To the reader: each result here is what a machine-learned model estimates the named functional would give, not a calculation or measurement. Some random noise has been added.

The entry for the Sb_Si substitutional defect at the interface of Ba on Si(001) (remark: an idealized interface) records the surrogate r2SCAN segregation energy per dopant atom as -0.9 eV.
The surrogate r2SCAN result for the interfacial segregation energy (energy at the preferred interface site, taking the semiconductor interior as zero) of substitutional Be sitting between the MnSi (FeSi type) film and the SiGe(001) surface (remark: an idealized interface) is -1.7 eV.
In the surrogate HSE06 description of the 1NN complex of the W_Si substitutional defect with the S-on-Si substitution in Si (Fd-3m), the pair stabilization energy (energy saved by combining two neutral defects into a neutral complex) is 2.0 eV.
With the surrogate r2SCAN functional, the relaxed work of separation for the Sc(0001)/CrB-type VB(101) interface after the addition of 4.4e14 Mn atoms per square centimetre (remark: not checked against measurements) works out to 4.1 J/m².
